Estimates, from a fitted model

Columns: ML-estimated lattice thermal conductivity [W/(m K)]; ML-estimated enthalpy of formation ΔH_f [eV/atom]; ML-estimated Debye temperature [K]; ML-estimated highest Γ-point phonon frequency [cm⁻¹]
NbCoPb: 6.6 -0.04 300 242
Ca2EuBi2 [P-3m1]: 2.17 -1.08 180 164
La₃RuRh₃ [P2₁/m, no. 11]: 2.12 -0.61 180 223
TlO [I4/mcm]: 2.04 -0.77 170 468
TmCo₀.₁₆SbPt₀.₈₄: 2.59 -1.17 260 199
Li₁₂In₃SbAs₆: 2.52 -0.67 330 378
AlTi₄Sb₂: 5.5 -0.61 350 396
La₅Pt₁.₉Mn₀.₁O₁₂: 2.52 -2.82 330 701
Ca₅In₂As₆ [Pbam, no. 55]: 1.52 -1.02 280 259
GaSb₆Ru: 2.09 -0.17 260 224
Co₂PdO₄ [C2/m, no. 12]: 36.0 -1.14 430 680
Ba₂MnP₂: 1.71 -1.10 240 322
CdAg2SnSe4: 0.492 -0.38 170 233
Ba₉Al₆Zn₃As₁₄: 1.07 -0.99 240 344
Ba₃GaSb₃: 0.81 -1.03 180 184
KHoTe₂: 2.08 -1.58 190 152
Gd₆CoTe₂: 2.19 -0.83 180 167
TaSi₃: 12.7 -0.39 550 414
Pb₂SeO₅: 0.86 -1.12 200 858
Tb₀.₁Gd₀.₉: 2.41 -0.10 170 121
AlGaS2: 9.5 -1.14 280 477
ErMg₂Sb₂: 3.89 -0.76 260 248
CsIn₀.₈Ga₀.₂Te₂: 0.457 -0.84 120 211
Ca₃GeTe₄: 1.29 -1.36 230 189
CuIn₀.₈₈Al₀.₁₂Te₂: 3.75 -0.35 200 264
CsEu₂PBrO₅: 1.61 -2.96 260 868
Cu₀.₀₀₄Ag₀.₀₀₆Bi₂S₃: 0.99 -0.30 190 296
YbMg₂Sn₂: 2.68 -0.49 240 229
LuCuAu2: 2.77 -0.57 200 179
Cu₀.₀₁Bi₁.₆Sb₀.₄S₃: 0.87 -0.30 190 313
ReSO: 37.1 -1.00 420 676
Rb₄BeP₂: 0.82 -0.49 170 748